Estimated by a model fitted to DFT

## Pm-3m VIr3(111) covered by P6_3/mmc Ti2AlN(0001)
ML-estimated r2SCAN+rVV10 results
ideal work of separation: 5.8 J/m2

## P6/mmm TaB2(10-12) covered by P6/mmm TiB2(10-12)
ML-estimated r2SCAN+rVV10 results
ideal work of separation: 7.2 J/m2

## CuZn(110) on LiGaO2(100) (β-NaFeO2 structure)
ML-estimated r2SCAN+rVV10 results
remark: this method failed a lab check: a work of adhesion's change between two substrates
ideal work of separation: 1.6 J/m2

## I4/mmm Sr4P2O(001) covered by Im-3m Ta(110)
ML-estimated r2SCAN+rVV10 results
remark: this method failed a lab check: work of separation
ideal work of separation: 1.5 J/m2